Approximate values: calculated results with some random noise added.

Approximate r2SCAN puts the shift of the band offsets (In0.25Ga0.75N less GaN) for Al substituting for Ga or In at the In0.25Ga0.75N/GaN(0001) interface (2.85×10¹⁴ atoms/cm²) at 0.1 eV.
As for Bi in place of As at the interface of In0.5Al0.5As on In0.5Ga0.5As(001) (0.72×10¹⁴ per cm²), the shift of the band offsets (In0.5Al0.5As less In0.5Ga0.5As) with approximate r2SCAN comes out at about -0.01 eV.
The value we adopt for the approximate HSE06 shift of the band offsets (Si less Si0.75Ge0.25) of substitutional N on Ge or Si sites at the Si/Si0.75Ge0.25(001) heterointerface (1.66×10¹⁴ atoms/cm²) (remark: another sort of site lies lower; the alloy is an ordered stand-in; a nearly equal site gives another shift) is -0.05 eV.
Estimated shift of the band offsets (Si less Si0.75Ge0.25) for substitutional Pb on Ge or Si sites at the Si/Si0.75Ge0.25(001) heterointerface (0.83×10¹⁴ atoms/cm²) (remark: the alloy is an ordered stand-in) (approximate r2SCAN): 0.0 eV.
If you need the shift of the band offsets (In0.5Ga0.5P less GaAs) for an interstitial hydrogen atom at the interface of In0.5Ga0.5P grown on (001)-oriented GaAs (1.56×10¹⁴ atoms/cm²), approximate r2SCAN gives about 0.04 eV.
What does approximate r2SCAN give for the shift of the band offsets (Al0.5Ga0.5As less GaAs) of Sb replacing As at the interface between Al0.5Ga0.5As and the GaAs(001) substrate (1.56×10¹⁴ atoms/cm²)? 0.0 eV.
The approximate r2SCAN shift of the band offsets (Si0.75Ge0.25 less Si) for tin substituted for germanium or silicon at the interface of Si0.75Ge0.25 grown on Si(110) (0.6×10¹⁴ atoms/cm²) (remark: the alloy is an ordered stand-in) is about 0.00 eV.
With approximate HSE06, the shift of the band offsets (In0.25Ga0.75N less GaN) for Fe substituting for Ga or In at the In0.25Ga0.75N/GaN(0001) interface (2.85×10¹⁴ atoms/cm²) (remark: a nearly equal site gives another shift) is 0.0 eV.
Our approximate r2SCAN estimate of the shift of the band offsets (GaAs less Ge) for Si in place of Ge at the interface of GaAs on Ge(001) (0.78×10¹⁴ per cm²) is 0.0 eV.
As for N replacing P at the interface between In0.5Al0.5P and the In0.5Ga0.5P(001) substrate (1.55×10¹⁴ atoms/cm²), the shift of the band offsets (In0.5Al0.5P less In0.5Ga0.5P) with approximate r2SCAN comes out at about 0.0 eV.
Approximate HSE06 | N substituting for As or P at the In0.5Ga0.5P/GaAs(001) interface (1.56×10¹⁴ atoms/cm²) | shift of the band offsets (In0.5Ga0.5P less GaAs) | 0.02 eV
Note that the approximate HSE06 shift of the band offsets (InAs less GaSb) for Sc in place of Ga at the interface of InAs on GaSb(001) (1.33×10¹⁴ per cm²) is about -0.03 eV.
Estimated shift of the band offsets (In0.5Ga0.5P less GaAs) for Bi substituting for As or P at the In0.5Ga0.5P/GaAs(001) interface (1.56×10¹⁴ atoms/cm²) (approximate r2SCAN): about -0.01 eV.
The approximate HSE06 functional places the shift of the band offsets (Al0.25Ga0.75N less GaN) for B substituting for Al or Ga at the Al0.25Ga0.75N/GaN(0001) interface (2.85×10¹⁴ atoms/cm²) at about 0.01 eV.
The approximate HSE06 result for the shift of the band offsets (Al0.25Ga0.75As less GaAs) of N replacing As at the interface between Al0.25Ga0.75As and the GaAs(001) substrate (1.56×10¹⁴ atoms/cm²) is about 0.03 eV.
In approximate r2SCAN, the shift of the band offsets (AlAs less GaAs) associated with Sb replacing As at the interface between AlAs and the GaAs(001) substrate (0.78×10¹⁴ atoms/cm²) is about 0.01 eV.
